Neural-network predictions for materials that may not exist:

Calculations on La2RuIrIn4 (Pm) with ML-r²SCAN yield a shear modulus of 27.4 GPa. With ML-HSE06, we obtain for CrRh3O6 (Cmce) an electronic permittivity of 7.92. With ML-r²SCAN, we obtain for KTaCoNiAgIr (P1) an energy of formation of 0.00 eV/atom. With ML-r²SCAN, we obtain for the CdF (110) surface (F-43m) an ionization energy of 5.70 eV. With ML-HSE06 on a learned potential's paths, we obtain for Zr migration by the vacancy mechanism in MnZr2O6 (C2/m) (charge: 2, path: the easiest) a migration barrier of 2.69 eV. With an ML model of the study of a defect (r²SCAN, against HSE06's band edges, with one trapped carrier's self-interaction removed), we obtain for the H interstitial (H(i)) in Al2WO6 (P-31m) (remark: further charges may be stable) a defect's formation energy in mid-gap, under the growth that favours it of -0.08 eV. With ML-r²SCAN, we obtain for TaV2Re3SiGe2 (P-4m2) an energy of formation of -0.32 eV/atom. With ML-HSEsol, we obtain for CuTl23Sb8S48 (Pm) an estimated band gap of 0.85 eV.